# Approximate values from a learned model

| formula | method | remark | result |
|---|---|---|---|
| Al0.9375Ga0.0625As0.3125Sb0.6875/Ga0.125Al0.875Sb interface, (001) orientation, at the in-plane lattice constant of GaSb | ML-HSE06 + spin-orbit coupling | this method failed a lab check | barrier height for holes going from Al0.9375Ga0.0625As0.3125Sb0.6875 to Al0.875Ga0.125Sb -0.14 eV |
| In0.3125Ga0.6875P0.5625Sb0.4375/Al0.75In0.25As interface, (110) orientation, at the in-plane lattice constant of GaAs | ML-HSE06 + spin-orbit coupling | this method failed a lab check | barrier height for holes going from In0.3125Ga0.6875P0.5625Sb0.4375 to In0.25Al0.75As 0.78 eV |
| In0.375Ga0.625As0.0625Sb0.9375/AlSb0.1875As0.8125 interface, (001) orientation, at the in-plane lattice constant of GaSb | ML-HSE06 + spin-orbit coupling | this method failed a lab check | barrier height for holes going from In0.375Ga0.625As0.0625Sb0.9375 to AlAs0.8125Sb0.1875 0.75 eV |
| ZnTe/InP0.3125As0.6875 interface, (001) orientation, at the in-plane lattice constant of GaAs | ML-HSE06 + spin-orbit coupling | this method failed a lab check | barrier height for holes going from ZnTe to InAs0.6875P0.3125 0.19 eV |